At the ML-r2SCAN+rVV10 level, amorphous yttrium titanium aluminum oxynitride (Y0.67Ti0.25Al0.08O0.796N0.553) (remark: a learned potential made the glass) shows a ΔEf of -2.84 eV/atom.
At the ML-r2SCAN meta-GGA level, the rubidium gadolinium titanium oxide RbGdTiO4 in P1, No. 1 shows an effective mass of electrons of 2.62 m_e.
At the ML-HSE06 + SOC level, the InxGa1−xAs (x = 0.375)/Al0.625Ga0.375As0.9375Sb0.0625 heterojunction on a (110) InP substrate (remark: this method failed a lab check) shows a valence band offset ΔEv (positive if lower in Al0.625Ga0.375As0.9375Sb0.0625) of 0.15 eV.
At the ML-r2SCAN meta-GGA level, intermetallic TiTaIrPt in R-3m, No. 166 shows a plasma frequency of 4.14 eV.
According to ML-RPBE, intermetallic Li2BaZn3 (111) in Cmcm, No. 63 has a H adsorption energy (RPBE) of -0.21 eV.
At the ML-r2SCAN meta-GGA level, largely disordered CdPt in contact with HfO2 (remark: a learned potential made the glass) shows a work of adhesion Wad for rigid separation of 1.41 J m⁻².
At the ML-HSE06 hybrid DFT level, Li on Zn's site in ZnBeSi2N4 in I-4 (remark: further charges may be stable) shows an acceptor ionization energy (0/−) of 0.74 eV.
According to ML-r2SCAN+rVV10, the yttrium scandium antimonide Y3ScSb4 in Pm-3m, No. 221 has a heat of formation of -1.31 eV/atom.